Estimated by a model fitted to DFT

Compound & Symmetry & Case & Theory & Remark & Result \\
\hline
monoclinic HfZrO$_{4}$ & No. 7 & pair made of Be at the Hf position and S at the O position, alloy in an ordered configuration & surrogate hybrid DFT (HSE06) & - & pairing energy (Be$_{\mathrm{Hf}}^{0}$ + S$_{\mathrm{O}}^{+6}$ → (Be$_{\mathrm{Hf}}$–S$_{\mathrm{O}}$)$^{+6}$, > 0 is attractive) 5.02 eV \\
rutile SnO$_{2}$ & No. 136 & pair made of As at the Sn position and C at the O position & ML-estimated hybrid DFT (HSE06) & shallow levels aren't counted & E(+1/0) - E$_{VBM}$ 2.77 eV \\